# Values estimated by a neural network for possibly hypothetical materials

Ru(10-10)/1L GaS; ML-r2SCAN+rVV10; unrelaxed work of separation: 1.39 J/m²
TiC(100)/1L h-BN; ML-r2SCAN+rVV10; unrelaxed work of separation: 0.40 J/m²
NbS2/1L h-BN; ML-r2SCAN+rVV10; unrelaxed work of separation: 0.29 J/m²
TiS2/1L MoSSe (S side down); ML-r2SCAN+rVV10; unrelaxed work of separation: 0.29 J/m²
Ta2Se/1L HfSe2; ML-r2SCAN+rVV10; unrelaxed work of separation: 0.38 J/m²
HfSiS/1L MoTe2; ML-r2SCAN+rVV10; unrelaxed work of separation: 0.32 J/m²
Pb(111)/1L MoSSe (S side down); ML-r2SCAN+rVV10; unrelaxed work of separation: 0.46 J/m²
monolayer Bi2Se3 on VTe2; ML-r2SCAN+rVV10; unrelaxed work of separation: 0.26 J/m²
monolayer MoTe2 on PtTe2; ML-r2SCAN+rVV10; unrelaxed work of separation: 0.28 J/m²
Ta(110)/1L WS2; ML-r2SCAN+rVV10; unrelaxed work of separation: 1.81 J/m²
monolayer phosphorene on Zn(0001); ML-r2SCAN+rVV10; unrelaxed work of separation: 0.55 J/m²
monolayer HfS2 on Ru(11-20); ML-r2SCAN+rVV10; unrelaxed work of separation: 2.78 J/m²
TaSe2/1L WSi2N4; ML-r2SCAN+rVV10; unrelaxed work of separation: 0.31 J/m²
monolayer MoTe2 on PdTe2; ML-r2SCAN+rVV10; unrelaxed work of separation: 0.31 J/m²
monolayer WSSe (S side down) on Zn(0001); ML-r2SCAN+rVV10; unrelaxed work of separation: 0.45 J/m²
NiAl(110)/1L GaSe; ML-r2SCAN+rVV10; unrelaxed work of separation: 0.32 J/m²
Ta2Se/1L MoSe2; ML-r2SCAN+rVV10; unrelaxed work of separation: 0.35 J/m²
HfSiS/1L PbI2; ML-r2SCAN+rVV10; unrelaxed work of separation: 0.23 J/m²
monolayer PdSe2 on TiN(110); ML-r2SCAN+rVV10; unrelaxed work of separation: 2.72 J/m²
monolayer PtS2 on TiTe2; ML-r2SCAN+rVV10; unrelaxed work of separation: 0.27 J/m²
monolayer MoSSe (Se side down) on Pb(110); ML-r2SCAN+rVV10; unrelaxed work of separation: 0.42 J/m²
monolayer SnS on NbSe2; ML-r2SCAN+rVV10; unrelaxed work of separation: 0.40 J/m²
PtTe2/1L α-In2Se3 (tetrahedral In down); ML-r2SCAN+rVV10; unrelaxed work of separation: 0.29 J/m²
PtTe/1L MoSSe (S side down); ML-r2SCAN+rVV10; unrelaxed work of separation: 0.34 J/m²
RuAl(110)/1L GeSe; ML-r2SCAN+rVV10; unrelaxed work of separation: 3.11 J/m²
Mo(110)/1L arsenene; ML-r2SCAN+rVV10; unrelaxed work of separation: 2.06 J/m²
RuAl(110)/1L h-BN; ML-r2SCAN+rVV10; unrelaxed work of separation: 0.40 J/m²
Fe(110)/1L GeSe; ML-r2SCAN+rVV10; unrelaxed work of separation: 3.29 J/m²
monolayer BiOCl on Hf(0001); ML-r2SCAN+rVV10; unrelaxed work of separation: 3.92 J/m²
monolayer MoSSe (S side down) on Ti3C2Cl2; ML-r2SCAN+rVV10; unrelaxed work of separation: 0.29 J/m²
TaSe2/1L ZrSe2; ML-r2SCAN+rVV10; unrelaxed work of separation: 0.26 J/m²
Au(110)/1L PtTe2; ML-r2SCAN+rVV10; unrelaxed work of separation: 1.11 J/m²